Rough figures, taken from calculations and perturbed at random

At the approximate HSE06 level, the 1NN complex of Sc on the Hf sublattice with substitutional La on the Hf site in HfO2 [Pca21] (remark: the host may rearrange around La_Hf–Sc_Hf(+2); the host may rearrange around La_Hf–Sc_Hf(+1)) shows a transition level above valence band (+2/+1) of 0.86 eV.